crystal & space group & functional & remark & result \\
\hline
Al(001)/bixbyite-type In$_{2}$O$_{3}$(110) stack & - & ML-r2SCAN+rVV10 & this method failed a lab check & reversible work per unit area to separate the interface into two free surfaces 1.81 J m-2 \\
amorphous La86Zr14 oxide & - & ML-r2SCAN meta-GGA & a learned potential made the glass & static relative permittivity 26.6 \\
Sc$_{3}$P$_{2}$Te(010) surface & Immm & ML-r2SCAN+rVV10 & - & γ$_{surf}$ 0.78 J m-2 \\
Na6Sr5Li4Zr5F40 & P63 & ML-r2SCAN meta-GGA & - & bulk modulus K 56 GPa \\
Ba$_{3}$Cr$_{2}$O$_{8}$ & C2 & ML-HSE06 hybrid DFT & - & predicted band-gap energy 2.24 eV \\
Cu3Ni8Se7O20 & R-3m & ML-HSE06 hybrid DFT & - & predicted band-gap energy 0.16 eV \\
amorphous Ti$_{11.4}$Hf$_{10.3}$Al$_{10}$Sc$_{3.9}$O$_{64.3}$ & - & ML-r2SCAN+rVV10 & a learned potential made the glass & tensile modulus 141 GPa \\
amorphous Zr$_{17.3}$La$_{11.3}$Te$_{6.7}$O$_{64.8}$ & - & ML-r2SCAN+rVV10 & a learned potential made the glass & tensile modulus 87 GPa \\
TiMo$_{2}$Cu & P4/nmm & ML-r2SCAN meta-GGA & - & bulk resistivity at room temperature 20.9 micro-ohm cm \\
SnCF$_{8}$ & Cm & ML-HSE06 hybrid DFT & - & predicted band-gap energy 6.26 eV \\
Fe(110) on LiAlO2(100) (γ-LiAlO2 structure) & - & ML-r2SCAN+rVV10 & this method failed a lab check & reversible work per unit area to separate the interface into two free surfaces 0.80 J m-2 \\
amorphous silver-selenium-sulfur (39 at.% Ag, 41 at.% Se and 20 at.% S) & - & ML-r2SCAN+rVV10 & a learned potential made the glass & formation energy 0.01 eV per atom \\